Surrogate-model predictions

surrogate DFT (r2SCAN) predicts that carbon hopping between interstitial positions in polar orthorhombic hafnium(IV) oxide (#29) (neutral charge state) has a migration barrier of 1.34 eV. surrogate hybrid DFT (HSE06) gives N on C's site next to interstitial Fe in 4H-SiC (P63mc) a complex binding energy for N_C⁺ + Feᵢ⁺ -> (N_C–Feᵢ)²⁺ (positive means attraction) of -0.51 eV. estimated hybrid DFT (HSE06) gives Mnᵢ-Al_Ga in β-gallium sesquioxide (#12) (remark: shallow levels aren't counted) a trap level Et − Ev (3+/2+) of 1.37 eV.